Estimates, from a fitted model

# ML-estimated thermionic work function [electron volts]; ML-estimated bulk modulus K [GPa]; ML-estimated Debye θ [kelvin]; ML-estimated hardness [GPa]
CsGaBr4 (cesium tetrabromogallate): 4.6, 10.2, 115, 0.58
BaGaAsO5 (P3_1): 4.9, 74, 360, 5.00
Mn0.95Hf0.05: 4.2, 140, 426, 7.7
La0.9Ca0.1B6 (Pm-3m): 2.7, 170, 756, 25.7
CH6NGeBr3: 4.8, 10.8, 175, 0.89
BaP2S6: 4.8, 23.7, 222, 1.72
Na3TlCl6: 5.2, 18.1, 181, 0.53
AlGaSn: 4.2, 58, 249, 2.30